Surrogate-model predictions

surrogate HSE06 gives a Cl$_{i}$-C$_{Ga}$ pair in beta-Ga$_2$O$_3$ (space group C2/m) (remark: shallow levels aren't counted) a transition level above valence band (+3/+2) of 0.26 eV.
surrogate HSE06 predicts that Nb on C's site next to interstitial H in C (space group Fd-3m) has a binding energy (positive if they attract) (Nb_C(+1) + H_i(+1) → Nb_C–H_i(+2)) of 0.05 eV.